{"formula": "1L-Sb2Te3 supported on Zr(10-10)", "xc": "ML-r2SCAN+rVV10", "unrelaxed separation energy per unit area [J/m2]": 4.74}
{"formula": "1L-GeSe supported on Cu(111)", "xc": "ML-r2SCAN+rVV10", "unrelaxed separation energy per unit area [J/m2]": 1.21}
{"formula": "1L-WSi2N4 supported on TiC(100)", "xc": "ML-r2SCAN+rVV10", "unrelaxed separation energy per unit area [J/m2]": 0.40}
{"formula": "1L-MoSe2 supported on Mo(111)", "xc": "ML-r2SCAN+rVV10", "unrelaxed separation energy per unit area [J/m2]": 1.67}
{"formula": "monolayer WS2 on ZrN(100)", "xc": "ML-r2SCAN+rVV10", "unrelaxed separation energy per unit area [J/m2]": 1.05}
{"formula": "1L-MoS2 supported on Pd(110)", "xc": "ML-r2SCAN+rVV10", "unrelaxed separation energy per unit area [J/m2]": 1.66}
{"formula": "1L-WSSe (S side down) supported on Al(100)", "xc": "ML-r2SCAN+rVV10", "unrelaxed separation energy per unit area [J/m2]": 0.39}
{"formula": "monolayer TiS3 on TiN(100)", "xc": "ML-r2SCAN+rVV10", "unrelaxed separation energy per unit area [J/m2]": 1.15}
{"formula": "1L-SnS2 supported on Zr(10-10)", "xc": "ML-r2SCAN+rVV10", "unrelaxed separation energy per unit area [J/m2]": 8.98}
{"formula": "1L-WSi2N4 supported on Au(111)", "xc": "ML-r2SCAN+rVV10", "unrelaxed separation energy per unit area [J/m2]": 0.49}
{"formula": "1L-WSe2 supported on Y(10-10)", "xc": "ML-r2SCAN+rVV10", "unrelaxed separation energy per unit area [J/m2]": 1.91}
{"formula": "1L-phosphorene supported on As(0001)", "xc": "ML-r2SCAN+rVV10", "unrelaxed separation energy per unit area [J/m2]": 0.31}